Ge/Al$_{0.3125}$Ga$_{0.6875}$As$_{0.625}$P$_{0.25}$Sb$_{0.125}$ interface, coherently strained to (001)-oriented AlP by ML-HSE06 + spin-orbit coupling (remark: this method failed a lab check) → band offset VBM(first layer) − VBM(second layer) 0.70 eV
WRu$_2$O$_5$(10-11) in R3 by ML-r²SCAN+U → E$_{vac}$ − E$_{VBM}$ 5.07 eV
K(110)/SrO-terminated SrTiO$_3$(001) (cubic perovskite type) interface by ML-r²SCAN+rVV10 (remark: this method failed a lab check) → work of separation (WoS) 0.42 J m⁻²
Cr$_5$In$_2$AgHg$_2$S$_{12}$ in Cm, In-site Ti, growth conditions most conducive to defect formation by ML-r²SCAN+rVV10 with HSE06 band edges (remark: further charges may be stable) → formation energy (E$_F$ = E$_g$/2) 0.62 eV
K$_3$Ti$_2$SnAs$_3$O$_{15}$ in P-1 by ML-r²SCAN → hole effective mass m$_p$* 9.7 m_0
ordered USi$_{1.5}$Ge$_{0.5}$Ni$_2$ in I4/mmm by ML-r²SCAN → ħω_p 2.64 eV
BaAuGaSe3 in Pccn by ML-r²SCAN → bulk modulus K 30.5 GPa
Cu$_2$HgGeS$_4$ in Pmn2$_1$ by ML-DD-r²SCANH with spin-orbit coupling → estimated band gap 1.07 eV
a-(Ta$_2$O$_5$)$_{0.613}$(TiO$_2$)$_{0.258}$(SiO$_2$)$_{0.129}$ by ML-r²SCAN (remark: a learned potential made the glass) → DC dielectric constant 18.1
Ba$_2$MnAlN$_3$ in P1 by ML-HSE → estimated band gap 1.27 eV
amorphous SiO$_2$/HfO$_2$ interface modified by an oxide layer of 75 at.% Pr and 25 at.% Sr on a cation basis by ML-r²SCAN (remark: a learned potential made the glass; this method failed a lab check; the HfO2 is largely crystalline) → threshold voltage shift -0.798 V
BaMnGa$_3$ in Pm-3m by ML-SCAN → estimated band gap 0.00 eV
C4H10INO in P21/c by ML-r²SCAN+rVV10 → hole effective mass m$_p$* 5.6 m_0
LiMn$_2$O$_3$ in P-1 by ML-r²SCAN+U → conduction-band effective mass 1.90 m_0
a-W$_{71}$Co$_{11}$Te$_{18}$ (at.%) by ML-r²SCAN (remark: a learned potential made the glass) → ρ 15.01 g/cc
BePd deposited on AlN(000-1) by ML-r²SCAN with HSE06 band edges (remark: this method failed a lab check) → Schottky barrier height for electrons 2.52 eV
SrSnHgP$_3$N in Cm by ML-r²SCANh → low-frequency dielectric constant 15.6
Sr3La2Lu4S12 in Pc, at 300 K by ML-r²SCAN → lattice contribution to thermal conductivity in the isotopically pure limit 1.32 W/m-K
CaPb2RuO6 in P21/c by ML-r²SCAN → rigidity modulus 47.0 GPa
In$_3$B$_3$Mo$_2$Rh(110) in Cmcm by ML-r²SCAN → work function 4.33 eV
CaMgF$_4$ in C2/m, vacant F site by ML-DD-RSH-CAM (remark: further charges may be stable) → ε(-/0) − E$_v$ 9.34 eV
TiMoTl$_2$Fe$_2$Si$_2$ in I-42d by ML-r²SCAN → rigidity modulus 37.4 GPa
Ca$_5$Sn$_2$P$_6$ in Pbam, P-on-Sn antisite defect by ML-HSE (remark: further charges may be stable) → ε(0/+) − E$_v$ 0.72 eV
Al$_{0.625}$Ga$_{0.375}$As/In$_{0.6875}$Ga$_{0.3125}$As$_{0.0625}$P$_{0.9375}$ interface, coherently strained to (001)-oriented InP by ML-HSE06 + spin-orbit coupling (remark: this method failed a lab check) → band offset VBM(first layer) − VBM(second layer) 0.13 eV